Surrogate-model predictions for materials that may not exist (not simulated directly):

Calculations on amorphous Al78Si22 oxynitride with 74% N with ML-DFT (r2SCAN) (remark: a learned potential made the glass) yield a static dielectric constant of 9.8.
Calculations on a-Se$_{0.57}$Ge$_{0.34}$As$_{0.09}$ with ML-DFT (r2SCAN) (remark: a learned potential made the glass) yield a static dielectric constant of 11.8.
Calculations on a-Si$_{0.7}$Zr$_{0.21}$Hf$_{0.09}$O$_{x}$ with ML-DFT (r2SCAN) (remark: a learned potential made the glass) yield a static dielectric constant of 6.63.
Calculations on amorphous Bi55Al23Hf22 oxide with ML-DFT (r2SCAN) (remark: a learned potential made the glass) yield a static dielectric constant of 21.0.
Calculations on amorphous Mg53Ga21In15Zn11 oxide with ML-DFT (r2SCAN) (remark: a learned potential made the glass) yield a static dielectric constant of 11.6.
With ML-DFT (r2SCAN), we obtain for amorphous Ge24Sb3Te60S13 (remark: a learned potential made the glass) a static dielectric constant of 23.7.
With ML-DFT (r2SCAN), we obtain for a-S$_{0.75}$P$_{0.13}$Te$_{0.12}$ (remark: a learned potential made the glass) a static dielectric constant of 8.4.
Calculations on a-Hf$_{0.73}$Pb$_{0.27}$O$_{1.73}$ with ML-DFT (r2SCAN) (remark: a learned potential made the glass) yield a static dielectric constant of 20.6.
With ML-DFT (r2SCAN), we obtain for a-Ba$_{0.42}$Al$_{0.37}$Hf$_{0.21}$O$_{1.4}$ (remark: a learned potential made the glass) a static dielectric constant of 12.8.
Calculations on a-Hf$_{0.67}$P$_{0.33}$O$_{2.17}$ with ML-DFT (r2SCAN) (remark: a learned potential made the glass) yield a static dielectric constant of 11.6.
Calculations on a-Y$_{0.76}$Ti$_{0.24}$O$_{1.62}$ with ML-DFT (r2SCAN) (remark: a learned potential made the glass) yield a static dielectric constant of 20.3.
Calculations on a-Ga$_{0.37}$In$_{0.3}$Mg$_{0.28}$Sn$_{0.05}$O$_{1.38}$ with ML-DFT (r2SCAN) (remark: a learned potential made the glass) yield a static dielectric constant of 12.8.